Mg2Al2Co7Pt17 in P31m; ML-DFT-r2SCAN; shear modulus 86 GPa
Ba2GeSiP4 in Cmc21; ML-DFT-r2SCAN; electronic permittivity by r2SCAN 9.0
amorphous SiO2/HfO2 with an oxide layer of 75% Nd and 25% Y; ML-DFT-r2SCAN (remark: a learned potential made the glass; this method failed a lab check; the HfO2 is largely crystalline); threshold shift -0.545 V
CaNb2O6 (calcium metaniobate) in C2/m, (010) surface plane, from the bulk band edges; ML-DFT-HSE06; ionization energy 7.96 eV
ZnS0.375Te0.625/Zn0.0625Cd0.9375S on GaAs(110); ML-HSE06+SOC (remark: this method failed a lab check); electron barrier from the first layer into the second -0.96 eV
Sr2Pd7Al3 in P2/m; ML-DFT-r2SCAN; phonon-limited resistivity at 300 K 15.4 μΩ cm
F in Al at 550 K; ML-DFT-r2SCAN; free energy of segregation to grain boundaries -0.76 eV
Ge16H10Cl2 in P-1; ML-r2SCAN+rVV10; hole mass 0.57 m_e